Estimated by a model fitted to DFT

polar orthorhombic hafnium dioxide (Pca2$_{1}$), nearest-neighbor P$_{\mathrm{Hf}}$–Cd$_{\mathrm{Hf}}$ pair / ML-estimated DFT-HSE06 / binding energy of the complex for (Cd$_{\mathrm{Hf}}$–P$_{\mathrm{Hf}}$)$^{-}$ from Cd$_{\mathrm{Hf}}^{2-}$ + P$_{\mathrm{Hf}}^{+}$ (positive means attraction) 0.81 eV